Crystal & Symmetry & System & Theory & Remark & Result \\
\hline
ScFe$_{5}$Ag$_{2}$Mo$_{3}$O$_{18}$ & P$\bar{1}$ & temp. 300 K & ML-r2SCAN+U & - & isotopically pure lattice thermal conductivity 1.65 W/(m K) \\
Ti13Fe8Sn3O4 & R-3m & - & ML-DFT-r2SCAN & - & formation energy -0.94 eV/atom \\
Ba$_{2}$MnS$_{4}$ & Pnma & - & ML-r2SCAN+rVV10 & - & estimated band gap 0.00 eV \\
ML PbI$_{2}$/RuO$_{2}$ (110) interface & - & - & ML-r2SCAN+rVV10 & - & unrelaxed work of separation 0.29 J/m² \\
BiCoO(AsO4) & P-1 & - & ML-r2SCAN+U, with HSE06's ε∞ & - & static dielectric constant 12.8 \\
BaLaZnInPt$_{10}$ & P$\bar{1}$ & - & ML-DFT-r2SCAN & - & formation energy -0.69 eV/atom \\
MnCuCdSiS$_{4}$ & I$\bar{4}$ & - & ML-r2SCAN+rVV10 & - & mean lattice thermal conductivity with one isotope of each element at 300 K by the Boltzmann equation in r2SCAN 3.13 W/(m K) \\
LaZn on O-terminated diamond(001) & - & - & ML-DFT-r2SCAN & - & interface energy -5.91 J/m² \\
CrB$_{4}$ (001)/rhombohedral InSe (0001) interface & - & - & ML-r2SCAN+rVV10 & this method failed a lab check & work of separation 0.61 J/m² \\
Li$_{2}$Ni(SO$_{4}$)$_{2}$ & Pnma & - & ML-r2SCAN+U & - & hole mass 5.6 m_e \\
film of cubic ZrO$_{2}$ (110) on tetragonal ZrO$_{2}$ (001) & - & - & ML-r2SCAN+rVV10 with HSE06 band edges & - & valence offset (film less substrate) 0.73 eV \\
crystalline MoTiN$_{2}$ on an amorphous Al$_{2}$O$_{3}$ substrate, with 7 O/nm² at the interface & - & - & ML-DFT-r2SCAN & a learned potential made the glass & unrelaxed work of separation 3.33 J/m² \\
RbCdI$_{3}$·H$_{2}$O & Cc & - & ML-DFT-HSE06 & - & estimated band gap 3.69 eV \\
Ra3Ir2H12 & P-3m1 & - & ML-DFT-r2SCAN & - & electronic permittivity by r2SCAN 3.81 \\
barium hexafluoroiridate(IV) & P$\bar{3}$1c & - & ML-DFT-HSE06 & - & estimated band gap 2.16 eV \\
GaSb/In$_{0.6875}$Al$_{0.3125}$As$_{0.6875}$Sb$_{0.3125}$ heterojunction, (001) orientation, at the in-plane lattice constant of AlAs$_{0.25}$Sb$_{0.75}$ & - & - & ML-HSE06 + spin-orbit coupling & this method failed a lab check & hole barrier from the first layer into the second 0.48 eV \\
As solute in Ni at 550 K & - & - & ML-DFT-r2SCAN & - & free energy of segregation to grain boundaries -0.64 eV \\
Hf$_{5}$Si$_{3}$/AlN (000$\bar{1}$) Schottky junction & - & - & ML-DFT-r2SCAN & - & interface energy 2.18 J/m² \\
Ti$_{10}$AlV$_{3}$In$_{2}$Pd$_{12}$ & R3m & - & ML-DFT-r2SCAN & - & plasma frequency 1.96 eV \\
Al$_{7}$BN$_{8}$ & Cm & - & ML-GW (G0W0@r2SCAN) & - & estimated band gap 5.85 eV \\
NaBa3RuS6 & R-3c & - & ML-DFT-HSE06 & - & estimated band gap 1.29 eV \\
ScCu$_{5}$Zn$_{7}$(001) slab & Imm2 & - & ML-r2SCAN+rVV10 & - & work function 4.28 eV \\
MnS (100)/InSb (100) interface & - & - & ML-r2SCAN+rVV10 & this method failed a lab check & work of separation 0.45 J/m² \\
CsHSeO3 & P-1 & (11-1) surface & ML-DFT-r2SCAN & - & surface energy 0.16 J/m2 \\